# Predictions of a model fitted to DFT

- MnNb3V3Ni3Bi3O24 (space group P-1): ML-r2SCAN+U vl 5.31 km s⁻¹
- rhombohedral Ca-Y-Ir compound CaY₂Ir₉ (space group R3̄m, #166): ML-r2SCAN vl 4.48 km s⁻¹